P63/mmc Zr(0001) on R-3 Ba2BiSbO6(0001) by ML-r2SCAN+rVV10 (remark: this method failed a lab check) => work of interfacial separation 2.81 J/m^2
VRh3(100) on top of AgYTe2(001) by ML-r2SCAN+rVV10 (remark: this method failed a lab check) => work of interfacial separation 2.25 J/m^2
ThCu2P2(0001) on top of CdP2(010) by ML-r2SCAN+rVV10 (remark: this method failed a lab check) => work of interfacial separation 0.91 J/m^2
Pd20Te7(10-11) on top of TiC(100) by ML-r2SCAN+rVV10 (remark: this method failed a lab check) => work of interfacial separation 2.24 J/m^2